* SrLaAg2Si2 (R3m): ML-r²SCAN ε″ (interband, 3 eV) 7.78
* Sr4AlSi3 (Pmm2): ML-r²SCAN volume-specific absorption cross-section σ_abs/V of a small sphere in H₂O (700–1350 nm) 5.98 μm²/μm³
* Fm-3m MgS(100) on Pnma Sn2S3(001): ML-r2SCAN+rVV10 with HSE06 band edges CBO (MgS − Sn₂S₃) 2.13 eV
* tetragonal Mg₂ZrSc (P4/mmm, #123): ML-r²SCAN D(EF) 0.667 per eV per atom
* orthorhombic TiMo₂Si (Cmcm, #63): ML-r²SCAN ε″ (interband, 1 eV) 44.7
* LaRh2Si4 (P42/mnm): ML-r²SCAN volume-specific absorption cross-section σ_abs/V of a small sphere in H₂O (400–700 nm) 12.5 μm²/μm³
* triclinic C₂₀H₁₆Na₂N₄O₂₁V₈ (P-1, #2): ML-r2SCAN+rVV10 predicted change in the smallest direct energy gap per unit volumetric strain 0.53 eV
* orthorhombic LaZn₂SiAl (Imm2, #44): ML-r²SCAN single-crystal elastic constant C66 58.3 GPa
* triclinic Sr₂CaIn₂MoO₉ (P-1, #2): ML-HSE refractive index n 2.07
* monoclinic LaEu₃Zr₃V₄O₂₂ (Cm, #8): ML-r²SCAN volume 14.3 Å^3/atom
* tetragonal Sr₂Sc₂Zn₂GaAgSe₉ (I-42m, #121): ML-r2SCAN+rVV10 and r2SCAN m* (hole polaron) 1.18 m_e
* orthorhombic Cs₂Cu₁₀Se₃S₃ (Pmma, #51): ML-r²SCAN energy spacing of the two uppermost valence bands 0.005 eV
* hexagonal zirconium(10-10)/rhombohedral Bi₄Te₃(10-14): ML-r2SCAN+rVV10 with HSE06 band edges (remark: this method failed a lab check) p-type Schottky barrier height 0.08 eV
* Nb5C4O (R-3m): ML-r²SCAN transverse sound velocity 4.30 km/s
* tetragonal ZnNi₃O₄ (P4/mmm, #123): ML-r²SCAN predicted change in the smallest direct energy gap per unit volumetric strain -5.46 eV
* cubic KIn₃Te₅ (P2₁3, #198): ML-r²SCAN r2SCAN Eg w/o SOC 1.42 eV